compound & theory & remark & result \\
\hline
amorphous Sc46Mg24Ti22Si8 oxide & ML-r2SCAN & a learned potential made the glass & estimated band gap E$_{g}$ including band-tail states 3.40 eV \\
amorphous TaSiLaON (17.5 at.% Ta, 13.2 at.% Si, 2.3 at.% La, 53.6 at.% O and 13.4 at.% N) & ML-r2SCAN & a learned potential made the glass & estimated band gap E$_{g}$ including band-tail states 2.79 eV \\
amorphous aluminum gallium tantalum lanthanum oxide (Ga/(Al+Ga+Ta+La) = 0.33, Ta/(Al+Ga+Ta+La) = 0.16, La/(Al+Ga+Ta+La) = 0.16) & ML-r2SCAN & a learned potential made the glass & estimated band gap E$_{g}$ including band-tail states 3.97 eV \\
amorphous SiLaMgON (28.5 at.% Si, 5.3 at.% La, 1.4 at.% Mg, 61.5 at.% O and 3.2 at.% N) & ML-r2SCAN & a learned potential made the glass & estimated band gap E$_{g}$ including band-tail states 3.95 eV \\
amorphous Se-As-Te (24 at.% As and 16 at.% Te, balance Se) & ML-r²SCAN+D3 & a learned potential made the glass & estimated E$_{g}$ (without band tails) 1.38 eV \\
amorphous S-Ge-Se-As (22 at.% Ge, 21 at.% Se and 4 at.% As, balance S) & ML-HSE06 & a learned potential made the glass & estimated E$_{g}$ (without band tails) 2.89 eV \\
amorphous Te-Ge-As (34 at.% Ge and 17 at.% As, balance Te) & ML-r²SCAN+D3 & a learned potential made the glass & estimated E$_{g}$ (without band tails) 0.98 eV \\
amorphous Y54Al32S14 oxide & ML-HSE06 & a learned potential made the glass & estimated band gap E$_{g}$ including band-tail states 5.36 eV \\